Surrogate-model predictions

monoclinic ZrO2, W_Zr-Na_i complex | surrogate HSE06 | pair binding energy (W_Zr(-1) + Na_i(-1) → W_Zr–Na_i(-2)) 0.54 eV